Output of a DFT surrogate for real and hypothetical materials (not calculations):

tetragonal In₃Pd₅ (P4/mmm), (110) face
functional: ML-RPBE
E_ads(H) from RPBE: -0.22 eV

trigonal dimagnesium carbide (P3̄m1), (011̄2) face
functional: an ML model of the study of adsorption in HSE06+D4 (starting from r2SCAN+rVV10's structures)
adsorption energy ΔE_O calculated with HSE06+D4: -1.48 eV

HoAl2Ge2 (I4/mmm), (103) surface
functional: ML-RPBE
E_ads(H) from RPBE: -0.07 eV

hexagonal HfNbGaC (P6₃mc), (112̄0) face
functional: ML-r²SCAN
r2SCAN E_ad(NH₃): -1.45 eV

CaY3S4 (Pmmm), (010) surface
functional: ML-RPBE
E_ads(C) from RPBE: 3.77 eV

tetragonal Sr₂In₁₀Cu₂Te₈Pd₉ (P4/nmm), (100) face
functional: an ML model of the study of adsorption in HSE06 (starting from r2SCAN's structures)
DFT-HSE06 adsorption energy of atomic chlorine: -1.24 eV

cubic CaLaMgAl (F4̄3m), (100) face
functional: ML-RPBE
RPBE adsorption energy of CO: -1.56 eV

orthorhombic Mo₄N₃ (Imm2), (121) face
functional: ML-r²SCAN
r2SCAN E_ad(OH): -1.67 eV

rhombohedral Fe₃Ni₇Au₂Se₂ (R3̄m), (0001) face
functional: an ML model of the study of adsorption in HSE06 (starting from r2SCAN's structures)
DFT-HSE06 adsorption energy of atomic sulfur: 1.07 eV

orthorhombic Ca₆Ga₅ (Cmmm), (111) face
functional: ML-r²SCAN
energy of fluorine adsorption with the regularized-restored SCAN (r²SCAN) functional: -3.00 eV

tetragonal Co₂SiSn₂ (P4/mcc), (210) face
functional: an ML model of the study of adsorption in HSE06 (starting from r2SCAN's structures)
DFT-HSE06 adsorption energy of atomic nitrogen: 0.13 eV

PtAl (C2/m), (010) surface
functional: ML-RPBE
E_ads(O) from RPBE: -0.21 eV

orthorhombic HfCrB₄ (Cmmm), (131) face
functional: an ML model of the study of adsorption in HSE06 (starting from r2SCAN's structures)
DFT-HSE06 adsorption energy of atomic hydrogen: -1.11 eV

orthorhombic Ce₂Ni₄Sc₃ (Cmce), (021) face
functional: ML-RPBE
E_ads(O) from RPBE: -2.78 eV

tetragonal RhPtIn₂ (P4/mmm), (112) face
functional: ML-RPBE
E_ads(N) from RPBE: 1.26 eV

orthorhombic LiAsSe (Pnma), (100) face
functional: an ML model of the study of adsorption in HSE06+D4 (starting from r2SCAN's structures)
ΔE_ads(OH) at the HSE06-D4 level: 0.77 eV